Estimated by a model fitted to DFT

{"formula": "pyrite-type PdSb2(100) deposited on cubic SiC2N4(100)", "xc": "ML-estimated r2SCAN+rVV10", "remark": "this method failed a lab check: work of separation", "work of separation per unit area [J/m2]": 1.03}
{"formula": "face-centered cubic Pt(100) deposited on cubic Sc3InN(111)", "xc": "ML-estimated r2SCAN+rVV10", "work of separation per unit area [J/m2]": 5.81}
{"formula": "tetragonal FeNi(100) deposited on spinel MgSc2S4(110)", "xc": "ML-estimated r2SCAN+rVV10", "remark": "this method failed a lab check: work of separation", "work of separation per unit area [J/m2]": 1.49}
{"formula": "cubic ZnSe(100) deposited on trigonal La2O2S(01-11)", "xc": "ML-estimated r2SCAN+rVV10", "work of separation per unit area [J/m2]": 0.81}
{"formula": "monoclinic Ir4Si5(100) deposited on SiC(111)A [F-43m]", "xc": "ML-estimated r2SCAN+rVV10", "remark": "this method failed a lab check: work of separation", "work of separation per unit area [J/m2]": 3.36}
{"formula": "P6/mmm LaCu2(10-11) on Pnnm RuSb2(010)", "xc": "ML-estimated r2SCAN+rVV10", "remark": "this method failed a lab check: work of separation", "work of separation per unit area [J/m2]": 1.88}
{"formula": "trigonal Ag2F(01-11) deposited on rhombohedral Tl2O(0001)", "xc": "ML-estimated r2SCAN+rVV10", "remark": "this method failed a lab check: work of separation", "work of separation per unit area [J/m2]": 0.74}
{"formula": "P-4m2 AlInP2(112) [zincblende (110)] on Pm-3m BaZrO3(110)", "xc": "ML-estimated r2SCAN+rVV10", "work of separation per unit area [J/m2]": 1.52}
{"formula": "hexagonal YB2(10-11) deposited on tetragonal Ca4Sb2O(001)", "xc": "ML-estimated r2SCAN+rVV10", "remark": "this method failed a lab check: work of separation", "work of separation per unit area [J/m2]": 1.01}
{"formula": "W5Si3-type V5Si3(100) deposited on trirutile MgSb2O6(100)", "xc": "ML-estimated r2SCAN+rVV10", "remark": "this method failed a lab check: work of separation", "work of separation per unit area [J/m2]": 3.97}
{"formula": "cubic YZn(100) deposited on cubic SrF2(111)", "xc": "ML-estimated r2SCAN+rVV10", "remark": "this method failed a lab check: work of separation", "work of separation per unit area [J/m2]": 0.84}
{"formula": "Pm-3m AuZn(110) on Cc Cu2SiSe3(010)", "xc": "ML-estimated r2SCAN+rVV10", "remark": "this method failed a lab check: work of separation", "work of separation per unit area [J/m2]": 1.06}
{"formula": "hexagonal Nb2GaC(0001) deposited on hexagonal Ru(10-10)", "xc": "ML-estimated r2SCAN+rVV10", "work of separation per unit area [J/m2]": 5.94}
{"formula": "Cu(111) on VSi-ended V3Si(001) (A15 structure)", "xc": "ML-estimated r2SCAN+rVV10", "remark": "this method has passed no lab check, and failed one on pairs that react", "interface separation energy [J/m2]": 3.62}
{"formula": "cubic TiC(100) deposited on hexagonal Tm(0001)", "xc": "ML-estimated r2SCAN+rVV10", "work of separation per unit area [J/m2]": 3.07}
{"formula": "tetragonal Ta2B(001) deposited on tetragonal MnPd(001)", "xc": "ML-estimated r2SCAN+rVV10", "work of separation per unit area [J/m2]": 4.87}
{"formula": "monoclinic Ni3Sn4(001) deposited on cubic AuZn(111)", "xc": "ML-estimated r2SCAN+rVV10", "work of separation per unit area [J/m2]": 1.96}
{"formula": "Fm-3m Ni(110) on P63/mmc ScTe(10-13)", "xc": "ML-estimated r2SCAN+rVV10", "work of separation per unit area [J/m2]": 3.18}
{"formula": "orthorhombic Pd3B(001) deposited on cubic SrTiO3(110)", "xc": "ML-estimated r2SCAN+rVV10", "remark": "this method failed a lab check: work of separation", "work of separation per unit area [J/m2]": 1.53}
{"formula": "trigonal SiO2(10-10) deposited on orthorhombic SrSnO3(010)", "xc": "ML-estimated r2SCAN+rVV10", "work of separation per unit area [J/m2]": 2.55}
{"formula": "Ni(111) in contact with B-terminated ScB2(11−21)", "xc": "ML-estimated r2SCAN+rVV10", "remark": "this method has passed no lab check, and failed one on pairs that react", "interface separation energy [J/m2]": 4.97}
{"formula": "cubic Laves phase LuIr2(111) deposited on hexagonal Mo2GaC(0001)", "xc": "ML-estimated r2SCAN+rVV10", "work of separation per unit area [J/m2]": 5.52}
{"formula": "P4/mbm Nb3Si2(111) on Imm2 Cu2SnTe3(121)", "xc": "ML-estimated r2SCAN+rVV10", "work of separation per unit area [J/m2]": 2.75}
{"formula": "cubic TiIr3(100) deposited on trigonal Ho2O2Se(01-11)", "xc": "ML-estimated r2SCAN+rVV10", "remark": "this method failed a lab check: work of separation", "work of separation per unit area [J/m2]": 2.23}
{"formula": "cubic PrH2(111) deposited on cubic YZn(111)", "xc": "ML-estimated r2SCAN+rVV10", "work of separation per unit area [J/m2]": 1.58}
{"formula": "cubic ScS(100) deposited on monoclinic HfS3(001)", "xc": "ML-estimated r2SCAN+rVV10", "remark": "this method failed a lab check: work of separation", "work of separation per unit area [J/m2]": 1.33}
{"formula": "palmierite-type Ba3V2O8(01-12) deposited on orthorhombic CaSnO3(001)", "xc": "ML-estimated r2SCAN+rVV10", "work of separation per unit area [J/m2]": 1.24}
{"formula": "hexagonal La(0001) deposited on cubic Si(100)", "xc": "ML-estimated r2SCAN+rVV10", "remark": "this method failed a lab check: work of separation", "work of separation per unit area [J/m2]": 2.99}
{"formula": "L12 ScRh3(110) deposited on tetragonal CuAlS2(101)", "xc": "ML-estimated r2SCAN+rVV10", "remark": "this method failed a lab check: work of separation", "work of separation per unit area [J/m2]": 2.07}
{"formula": "fcc Cu(110) deposited on hexagonal NdGa2(10-12)", "xc": "ML-estimated r2SCAN+rVV10", "work of separation per unit area [J/m2]": 2.63}
{"formula": "orthorhombic Ni2Si(100) deposited on hexagonal YSi2(10-11)", "xc": "ML-estimated r2SCAN+rVV10", "work of separation per unit area [J/m2]": 3.08}
{"formula": "AgMg(110) in contact with Sr-terminated SrVO3(001)", "xc": "ML-estimated r2SCAN+rVV10", "remark": "this method has passed no lab check, and failed one on pairs that react", "interface separation energy [J/m2]": 0.98}